Estimates for ideal, clean interfaces

1. Cmcm CaSO4(100) on P-3m1 HfS2(0001): ML-estimated r2SCAN+rVV10 W$_{sep}$ 0.25 J/m^2